Machine-learning estimates, not calculations

* wurtzite ZnO, Si on O's site next to interstitial Ni: estimated HSE06 equilibrium binding energy at the conduction band's bottom 0.83 eV
* 4H-SiC (space group P63mc), As substituting for Si as a nearest neighbour of In occupying one C site: estimated HSE06 binding energy (positive if they attract) (Fermi level at the valence band's top) -0.37 eV
* wurtzite AlN, V_N defect directly beside the As_N substitutional defect: ML-predicted HSE06 binding energy (positive if they attract) (As_N(+1) + v_N(+1) → As_N–v_N(+2)) 0.45 eV
* α-Al2O3 (space group R-3c), C on Al's site next to Si on O's site: ML-estimated HSE06 (remark: shallow levels aren't counted) energy of the -4/-5 transition above the valence band top 7.65 eV
* α-GaN, Mg on Ga's site next to Zr on Ga's site: estimated HSE06 binding energy in the neutral charge state 3.6 eV
* germanium, substitutional La on the Ge site with substitutional B on the Ge site as its nearest neighbour: estimated HSE06 charge-neutral pair binding energy 0.94 eV
* hexagonal La2O3 (space group P-3m1), Mg_La-Y_La complex: ML-estimated HSE06 complex binding energy with E_F at mid-gap 0.13 eV
* InGaZnO4 (space group P2/m), nearest-neighbour configuration of one La atom in place of a host In atom and the Al-on-In substitution, an ordered alloy: ML-HSE06 (remark: shallow levels aren't counted) ε(+1/0) − E_V 0.32 eV